A fitted model's guesses for known or invented materials (not calculations).

crystal & symmetry & case & method & average surface stress (f$_{xx}$ + f$_{yy}$)/2 (positive in tension) [N/m] \\
\hline
YAcNpO$_{6}$(10$\bar{1}$1) & P$\bar{3}$1c & - & ML-DFT-r2SCAN & 0.07 \\
PCl$_{5}$(110) & I4/m & - & ML-r²SCAN+rVV10 & -0.08 \\
Mn$_{2}$Tl$_{2}$Sn(100) & P4/mbm & - & ML-DFT-r2SCAN & 0.48 \\
Ni$_{3}$(GaO$_{3}$)$_{2}$(011) & Pnnm & - & ML-r²SCAN+U & 0.07 \\
Ni$_{2}$Ge(001) & Pnma & - & ML-DFT-r2SCAN & 3.08 \\
Sr$_{3}$Cu$_{2}$O$_{5}$(001) & Immm & - & ML-DFT-r2SCAN & 1.93 \\
Sr$_{2}$SnSe$_{4}$(001) & P2$_{1}$/m & - & ML-r²SCAN+rVV10 & 0.17 \\
Mg$_{2}$CdO$_{3}$(010) & Immm & - & ML-r²SCAN+U & 3.24 \\
TaNbB & Cmcm & (110) surface & ML-DFT-r2SCAN & 2.42 \\
Sr$_{4}$CaMg(101) & P4/mmm & - & ML-DFT-r2SCAN & 0.15 \\
Mg$_{2}$OZn(110) & Fm$\bar{3}$m & - & ML-DFT-r2SCAN & 1.71 \\
InRhS$_{3}$(001) & Pnma & - & ML-DFT-r2SCAN & 0.27 \\
Ra$_{2}$NiO$_{4}$(100) & Fd$\bar{3}$m & - & ML-DFT-r2SCAN & 0.68 \\
TaS(0001) & P6$_{3}$/mmc & - & ML-DFT-r2SCAN & 2.24 \\
HgCd$_{2}$O$_{3}$(010) & Imm2 & - & ML-DFT-r2SCAN & -0.24 \\
Y$_{3}$TaAs$_{4}$(130) & Cmmm & - & ML-DFT-r2SCAN & 1.77 \\
Mo$_{3}$FeNi$_{2}$C(211) & Fd$\bar{3}$m & - & ML-DFT-r2SCAN & 1.72 \\
Ba2InNbO6 & P4/mmm & (110) surface & ML-DFT-r2SCAN & 0.12 \\
MgNi$_{2}$Ir(010) & Cmmm & - & ML-DFT-r2SCAN & 2.01 \\
In2AlN3 & Imm2 & (010) surface & ML-DFT-r2SCAN & -0.42 \\
Tb$_{3}$Zn$_{12}$Si(21$\bar{3}$0) & P6/mmm & - & ML-DFT-r2SCAN & 1.23 \\
Li7Co2Pd2Rh & P3m1 & (01-19) surface & ML-DFT-r2SCAN & 0.54 \\
Mg$_{10}$Ge$_{6}$C(0001) & P$\bar{3}$1m & - & ML-DFT-r2SCAN & 0.42 \\
LuB$_{6}$(100) & Pm$\bar{3}$m & - & ML-DFT-r2SCAN & 0.46 \\